Estimated by a model fitted to DFT

## ScSi(010) (Cmcm) covered by YPt3(110) (Pm-3m)
surrogate r²SCAN+rVV10 results
work of separation: 4.8 J/m²

## P-3m1 HfTe2(0001) on P-3m1 Zr5Te6(10-10)
surrogate r²SCAN+rVV10 results
work of separation: 0.27 J/m²

## Ca(111)/Mo2N(101)
surrogate r²SCAN+rVV10 results
remark: this method has passed no lab check, and failed one on pairs that react
work of separation: 2.83 J/m²

## NaTmS2(0001) (R-3m) covered by Cs2S3(110) (Cmc21)
surrogate r²SCAN+rVV10 results
work of separation: 0.53 J/m²

## Ti2GaN(0001) (P63/mmc) covered by ZrMo2(111) (Fd-3m)
surrogate r²SCAN+rVV10 results
work of separation: 5.79 J/m²

## InNbO4(110) (P2/c) covered by PrHg(110) (Pm-3m)
surrogate r²SCAN+rVV10 results
remark: this method failed a lab check: work of separation
work of separation: 2.36 J/m²

## KZnF3(100) (Pm-3m) covered by LaTe(100) (Fm-3m)
surrogate r²SCAN+rVV10 results
remark: this method failed a lab check: work of separation
work of separation: 0.79 J/m²

## GaGeTe(0001) (R-3m) covered by MgB2(10-10) (P6/mmm)
surrogate r²SCAN+rVV10 results
remark: this method failed a lab check: work of separation
work of separation: 0.74 J/m²

## Ba3As2O8(0001) (R-3m) covered by GaAsO4(0001) (P3121)
surrogate r²SCAN+rVV10 results
work of separation: 1.21 J/m²

## Na2O(110) (Fm-3m) covered by AlP(110) (F-43m)
surrogate r²SCAN+rVV10 results
work of separation: 2.14 J/m²

## Mg(0001) (P63/mmc) covered by NiAs(10-11) (P63/mmc)
surrogate r²SCAN+rVV10 results
work of separation: 1.98 J/m²

## Sr(10-10) (P63/mmc) covered by YH2(111) (Fm-3m)
surrogate r²SCAN+rVV10 results
work of separation: 0.75 J/m²